Estimates, from a fitted model

# ML-estimated compression modulus [GPa]
CuO6Si2Sr: 83
FeVZr (P6_3/mmc, hexagonal): 143
Cu0.32Sb2Se3: 34.4
Ag2BeCl4: 21.6
TiBr0.9Cl0.1O: 31.7
CaGaO4Sb: 59
YBSe3: 49.1
Al2Ga: 73
Fe2.31Pt0.69P: 184
FeH6Ni2: 130
Ni0.82Fe0.18O: 187
Na0.99Ca0.032Al0.968Mg0.01Si2O6: 136
AuO3Y: 141
BaGe4S12Zn3: 37.8
CoFeKO3: 63
NiZn4: 101